Estimates, from a fitted model

ML-estimated melting point [K]:
YSc2 is 1600
Ag2EuSnS4 [I-42m] is 1200
SrMoS4 is 1300
KAu (potassium auride) is 900
Cr3Al is 1900
Ce1.25La0.75B3.025 is 2100
Ge4O11 is 760
BaTl3 is 990